A fitted model's guesses for real and hypothetical materials (not first-principles results)

We ran ML-r²SCAN on barium aluminum oxide (Ba5Al5O) in P-6m2, #187 and found that its R at the reflectance dip is 43.4 %.

When Ba3PdY3Sn2 in P-62m is calculated with ML-r²SCAN, the R at the reflectance dip is 37.9 %.

When CaScAg4Zn2 in R-3m is calculated with ML-r²SCAN, the R at the reflectance dip is 45.9 %.

We ran ML-r²SCAN on V3Fe2Ni3 in Immm and found that its R at the reflectance dip is 54.4 %.

When hafnium titanium tin carbide (HfTi2SnC) in P4/mmm, #123 is calculated with ML-r²SCAN, the R at the reflectance dip is 42.5 %.

When intermetallic Nd3Ag4Au4 in Immm, #71 is calculated with ML-r²SCAN, the R at the reflectance dip is 41.4 %.

We ran ML-r²SCAN on intermetallic ZrTa14Nb in Cmmm, #65 and found that its R at the reflectance dip is 35.9 %.

We ran ML-r²SCAN on calcium palladium germanide (CaPd2Ge) in Pnma, #62 and found that its R at the reflectance dip is 46.7 %.

We ran ML-r²SCAN on W2RuAl in I4/mmm and found that its R at the reflectance dip is 50.7 %.

We ran ML-r²SCAN on intermetallic Y3Pd2Al7 in R-3m, #166 and found that its R at the reflectance dip is 49.4 %.

We ran ML-r²SCAN on intermetallic HfZrAl in P4/mmm, #123 and found that its R at the reflectance dip is 48.2 %.

We ran ML-r²SCAN on intermetallic MgNbNi2 in I4/mmm, #139 and found that its R at the reflectance dip is 49.2 %.

When Cu3Au7 in P4/mmm is calculated with ML-r²SCAN, the R at the reflectance dip is 47.4 %.

When indium tin nitride (InSnN2) in P4/mmm, #123 is calculated with ML-r2SCAN+rVV10, the R at the reflectance dip is 12.6 %.

We ran ML-r²SCAN on La5Hf4Te3Se8 in Pmmm, #47 and found that its R at the reflectance dip is 20.7 %.

We ran ML-r2SCAN+rVV10 on Ba2Sn2As2P in C2/m, #12 and found that its R at the reflectance dip is 35.3 %.

When intermetallic Mg3Ir2NiPd3 in P-62m, #189 is calculated with ML-r²SCAN, the R at the reflectance dip is 52.9 %.

When intermetallic Ca6MgPd5 in Imma, #74 is calculated with ML-r²SCAN, the R at the reflectance dip is 41.6 %.

We ran ML-r²SCAN on intermetallic CaSc8 in I4/mmm, #139 and found that its R at the reflectance dip is 39.3 %.

When Mg2FeGeN in P4/mmm, #123 is calculated with ML-r²SCAN, the R at the reflectance dip is 44.3 %.

When CaRhSi3 in I4mm is calculated with ML-r²SCAN, the R at the reflectance dip is 42.9 %.

We ran ML-r²SCAN on intermetallic Y10Zn6Ga9Pt5 in I-4m2, #119 and found that its R at the reflectance dip is 47.6 %.

When CuZnNi in Pnma is calculated with ML-r²SCAN, the R at the reflectance dip is 48.3 %.

When silver copper germanide (AgCuGe) in Pnma, #62 is calculated with ML-r²SCAN, the R at the reflectance dip is 57.3 %.

When manganese cobalt germanide (Mn3Co2Ge5) in P3m1, #156 is calculated with ML-r²SCAN, the R at the reflectance dip is 45.7 %.

We ran ML-r²SCAN on Mg7Al13 in P-3m1 and found that its R at the reflectance dip is 80.8 %.

We ran ML-r²SCAN on lanthanum yttrium indium germanide (LaYIn2Ge2) in P-3m1, #164 and found that its R at the reflectance dip is 48.0 %.

When Mg2Ga3Si2 in C2/m is calculated with ML-r²SCAN, the R at the reflectance dip is 65.6 %.

We ran ML-r²SCAN on strontium iron zinc carbide (Sr2Fe4ZnC3) in P-6m2, #187 and found that its R at the reflectance dip is 39.1 %.

When intermetallic MnCo5Ga2 in R-3m, #166 is calculated with ML-r²SCAN, the R at the reflectance dip is 46.8 %.

When intermetallic Sr6Er8Mg3Ga2 in Cm, #8 is calculated with ML-r²SCAN, the R at the reflectance dip is 48.8 %.

When intermetallic MgPd6Ni5 in Cmcm, #63 is calculated with ML-r²SCAN, the R at the reflectance dip is 58.7 %.